Within ML-r²SCAN+rVV10, non-crystalline As43Si18Se39 (remark: a learned potential made the glass) is found to have a Young's modulus of 17.4 GPa.
non-crystalline 52SnO2-35HfO2-13In2O3 (mol%) was studied in ML-r²SCAN+rVV10 (remark: a learned potential made the glass), where its Young's modulus equals 129 GPa.
Within ML-r²SCAN+rVV10, non-crystalline 52MgO-43ZnO-5ZrO2 (mol%) (remark: a learned potential made the glass) is found to have a Young's modulus of 109 GPa.
Within ML-r²SCAN+rVV10, non-crystalline 48.1HfO2-23.5Ta2O5-28.4BaO (mol%) (remark: a learned potential made the glass) is found to have a Young's modulus of 87 GPa.
Within ML-r2SCAN, a-Co66B11Fe13Ta10 (remark: a learned potential made the glass; the modulus is about 15% above a fully relaxed glass's) is found to have a Young's modulus of 171 GPa.
Within ML-r²SCAN+rVV10, amorphous Si45Al44Ge11 oxide (remark: a learned potential made the glass) is found to have a Young's modulus of 85 GPa.
Within ML-r²SCAN+rVV10, non-crystalline 80Y2O3-20Nb2O5 (mol%) (remark: a learned potential made the glass) is found to have a Young's modulus of 111 GPa.
amorphous Ti54Ta46 oxide was studied in ML-r²SCAN+rVV10 (remark: a learned potential made the glass), where its Young's modulus equals 103 GPa.
Within ML-r2SCAN, a-Ta61Cu27Si6Pt6 (remark: a learned potential made the glass; the modulus is about 15% above a fully relaxed glass's) is found to have a Young's modulus of 146 GPa.
non-crystalline Ga23Ge36Te41 was studied in ML-r²SCAN+rVV10 (remark: a learned potential made the glass), where its Young's modulus equals 41.6 GPa.
Within ML-r²SCAN+rVV10, non-crystalline Sb31Ge8Se61 (remark: a learned potential made the glass) is found to have a Young's modulus of 18.0 GPa.
amorphous H27B22N21Ni30 at 1.978 g/cm³ was studied in ML-r²SCAN+rVV10 (remark: a learned potential made the glass), where its Young's modulus equals 113 GPa.